These calculated values have been blurred a little, so none is exact

At the approximate DFT (r2SCAN) level, interstitial F diffusion in Nb shows a ΔE$_m$ for 3D migration of 0.42 eV.
According to approximate DFT (r2SCAN), interstitial O diffusion in Ir has a ΔE$_m$ for 3D migration of 2.49 eV.
According to approximate DFT (r2SCAN), the Al–vacancy pair moving on the Zn sublattice in ZnO (q = -1) has a 2D migration barrier in the (0 0 1) plane of 1.96 eV.
According to approximate hybrid DFT (HSE06), interstitial S diffusion in rutile SnO$_2$ (q = +2) has a [0 0 1] migration barrier of 1.13 eV.
According to approximate hybrid DFT (HSE06), interstitial As diffusion in monoclinic HfO$_2$ (q = -1) has a 2D migration barrier in the (1 0 0) plane of 2.17 eV.
At the approximate DFT (r2SCAN) level, interstitial P diffusion in corundum Al$_2$O$_3$ (q = -1) shows a ΔE$_m$ for 3D migration of 1.36 eV.
At the approximate DFT (r2SCAN) level, interstitial Zr diffusion in β-Ga$_2$O$_3$ (q = +4) (remark: In r2SCAN a form with the displaced host atom further from the guest, or the host further rearranged, lies up to 0.2 eV below the lowest compact form) shows a [0 1 0] migration barrier of 1 eV.
At the approximate DFT (r2SCAN) level, F migration by the vacancy mechanism in LiTaO3 (R3c) (rhombohedral, on O's site, paired with a vacancy of O, charge +3) (remark: The guest and the vacancy have formal charges of one sign, so they may repel, and be kept together only by the definition) shows a ΔE$_m$ for 3D migration of 1.55 eV.
According to approximate hybrid DFT (HSE06), Mn migration by the interstitial mechanism in ZrO2 (P21/c) (monoclinic, charge +3, unpaired electrons: 4) has a [1 0 1] migration barrier of 2.47 eV.
According to approximate DFT (r2SCAN), the Pd–vacancy pair moving on the Ti sublattice in rock-salt TiC (remark: The search reached its limit of time before it had tried every likely hop, so a lower path is likelier than usual; The C atoms round a vacancy of Ti can bond to each other in many ways, of which a search meets only some) has a ΔE$_m$ for 3D migration of 6.27 eV.
At the approximate DFT (r2SCAN) level, the Mg–vacancy pair moving on the Y sublattice in bixbyite Y$_2$O$_3$ (q = -4) (remark: The guest and the vacancy have formal charges of one sign, so they may repel, and be kept together only by the definition) shows a ΔE$_m$ for 3D migration of 2.52 eV.
According to approximate hybrid DFT (HSE06), interstitial Sb diffusion in hexagonal La$_2$O$_3$ (q = -1) has a 2D migration barrier in the (0 0 1) plane of 0.03 eV.